Predictions of a model fitted to DFT (not calculations):

* WPt2 (P2/m): ML-r2SCAN bulk modulus B_0 310 GPa
* Y2Pd3AlGa4 (P-4m2): ML-r2SCAN bulk modulus B_0 112 GPa